Rough figures, taken from calculations and perturbed at random.

The approximate r2SCAN (VASP, relaxed, force limit: 0.04, spin orbit: False) result for the shift of the electron barrier of a substitutional tin impurity at the amorphous-Ti0.50Si0.50-on-Si contact (sample 7, atomic plane 1, Si site 1, first shell of 3 Ti and 3 Si) is about 0.1 eV.
Based on approximate DFT-r2SCAN, the transition level above valence band (-6/-7) for Mg at the Hf position next to Ta at the Hf position (MgHf–TaHf) in polar orthorhombic HfO2 (Pca2_1) (remark: some electrons of Mg_Hf–Ta_Hf(-6) may be the host's own; Mg_Hf–Ta_Hf(-6) may not be converged; some electrons of Mg_Hf–Ta_Hf(-7) may be the host's own; Mg_Hf–Ta_Hf(-7) may not be converged) is estimated at 4.96 eV.
The table lists the approximate PBE0 binding energy (positive if they attract) (Si_Hf(+1) + F_i(+1) → Si_Hf–F_i(+2)) for Si at the Hf position next to a F interstitial (Si_Hf–F_i) in monoclinic HfO2 (P2_1/c) (remark: Si_Hf–F_i(+2) can rearrange into a lower defect; Si_Hf–F_i can rearrange into a lower defect; the host may rearrange around Si_Hf–F_i(+2); F_i(+1) can rearrange into a lower defect; F_i can rearrange into a lower defect) as 0.2 eV.
In this work, the hole barrier from the lower sheet into the upper for the 2D heterostructure InSe/GaSe (remark: this method failed a lab check: barrier for holes) at the approximate r2SCAN+rVV10 with HSE06 band edges level is about -0.25 eV.
For NiSi on AlN(10-10) (remark: this method failed its lab check), the approximate r2SCAN with HSE06 band edges hole barrier is 3.17 eV.
Method: approximate DFT-r2SCAN; property: upper bound on the migration barrier (in all three dimensions); structure: Sn diffusing interstitially in zircon-type HfSiO4 (neutral) (remark: The lowest form's or the saddle's largest moves, in the smaller cell and then in HSE06, add up to over 0.8 Å, so HSE06's value is less sure); value: about 1.11 eV.
Result for Be on Al's site next to Be on Al's site in wurtzite AlN (P63mc) (remark: the host may rearrange around Be_Al–Be_Al(+1)), approximate DFT-HSE06 level, transition level above valence band (+1/-1): 1.07 eV.
For H-doped Pd at 550 K, the approximate DFT-r2SCAN segregation energy at the deepest site is -0.69 eV.
